# Machine-learning estimates for known or invented materials (not simulated directly)

Mn in dilute solid solution in germanium (I4$_1$/amd, #141) was studied in ML-r²SCAN, where its solution energy E$_{sol}$ (elemental solute reference) equals 0.5 eV.

Within ML-r²SCAN, Ba in dilute solid solution in manganese (I$\bar{4}$3m, #217) is found to have a solution energy E$_{sol}$ (elemental solute reference) of 3.6 eV.